Nb3Au2 on ZnO(000-1) was studied in ML-DFT-r2SCAN, where its interface energy equals -0.8 J m⁻².
A dilute S solute in In (I4/mmm) was studied in ML-DFT-r2SCAN, where its enthalpy of solution from the pure element equals 0.1 eV.
tetragonal VNi₁₄Sn (P4/mmm, No. 123) was studied in ML-DFT-r2SCAN, where its Drude plasma energy ħΩ_p equals 3.0 eV.
monoclinic PbNb₂O₆ (lead metaniobate) (C2/m, No. 12) was studied in ML-DFT-r2SCAN, where its estimated E_g equals 3.0 eV.
Within ML-r2SCAN+rVV10 with HSE06 band edges, 1L HfS₂ supported on Ca₂N (remark: this method failed a lab check) is found to have an n-type Schottky barrier of 0.2 eV.
the α-cristobalite-structured SiO₂(111)–CuZn(110) interface was studied in ML-r2SCAN+rVV10 with HSE06 band edges, where its n-type Schottky barrier equals 4.7 eV.
Within ML-DFT-r2SCAN, the tetragonal RhMnIn₄ (101) surface (P4/mmm, No. 123) is found to have a WF of 4.1 eV.
Within ML-r2SCAN with HSE06 band edges, the interface between Ir and O-terminated diamond(001) (remark: this method failed a lab check) is found to have an n-type Schottky barrier of 2.8 eV.
Within ML-RPBE, the monoclinic Pt₃₀OsSi₉ (100) surface (C2/m, No. 12) is found to have a RPBE ΔE_ads(*O) of 0.8 eV.
triclinic RhGa₁₄AlO₂₄ (P1, No. 1) was studied in ML-DFT-HSE06, where its estimated E_g equals 3.2 eV.
the orthorhombic Sc₂Si₃ (011) surface (Pmmn, No. 59) was studied in ML-r2SCAN+rVV10, where its WF equals 4.2 eV.
Within ML-DFT-r2SCAN, the rhombohedral LaLuSe₂ (101̄4) surface (R3̄m, No. 166) is found to have a specific surface energy of 0.5 J m⁻².